ML-r2SCAN+rVV10 with HSE06 band edges gives Immm Nb3B4(001) on Pnma Sb2S3(101), fit 3 (remark: this method failed a lab check) an n-type SBH of 0.83 eV.
ML-r2SCAN+rVV10 with HSE06 band edges predicts that GaN(10-10) [P63mc] with a CuAl(001) [C2/m] overlayer (remark: this method failed a lab check) has an n-type SBH of 1.13 eV.
ML-r2SCAN+rVV10 with HSE06 band edges predicts that HfO2(010) [Pbca] with a SrMg(100) [Pm-3m] overlayer (remark: this method failed a lab check) has an n-type SBH of 1.00 eV.
ML-r2SCAN+rVV10 with HSE06 band edges predicts that ZnO(10-10) [P63mc] with a HfTe2(0001) [P-3m1] overlayer (remark: this method failed a lab check) has an n-type SBH of 0.81 eV.
ML-r2SCAN+rVV10 with HSE06 band edges predicts that InGaZnO4(11-20) [R3m] with a Ga(100) [Cmce] overlayer (remark: this method failed a lab check) has an n-type SBH of 0.04 eV.
ML-r2SCAN+rVV10 with HSE06 band edges gives BeTe(110) [F-43m] with a TiAl(001) [P4/mmm] overlayer (remark: this method failed a lab check) an n-type SBH of 1.02 eV.
ML-r2SCAN+rVV10 with HSE06 band edges gives P4/nmm HfSiS(001) on Fm-3m CaO(100), fit 2 (remark: this method failed a lab check) an n-type SBH of 4.38 eV.
ML-r2SCAN+rVV10 with HSE06 band edges predicts that ZnSnF6(01-12) [R-3] with a PtGe(101) [Pnma] overlayer (remark: this method failed a lab check) has an n-type SBH of 0.28 eV.